Machine-learning estimates, not calculations

Calculations on P6/mmm AlB2(0001) on Pnma LaBO3(101) with ML-predicted r2SCAN+rVV10 (remark: this method failed a lab check: work of separation) yield a work of separation of 0.84 J/m².

With ML-predicted r2SCAN+rVV10, we obtain for Fm-3m Ni(111) on I222 Ag2BaSnSe4(010) (remark: this method failed a lab check: work of separation) a work of separation of 1.73 J/m².

With ML-predicted r2SCAN+rVV10, we obtain for P-3m1 Co2AlSi2(01-11) on Im-3m Cs(110) a work of separation of 0.86 J/m².

With ML-predicted r2SCAN+rVV10, we obtain for molybdenum mononitride (11-20) (P6_3mc)/tantalum dioxide (100) (P4_2/mnm) a work of separation of 2.62 J/m².